- single-layer WSe2–Ta0.7Al0.3O2.2 interface: ML-r2SCAN with hybrid band edges (remark: a learned potential made the glass; this method failed a lab check) electron barrier 0.5 eV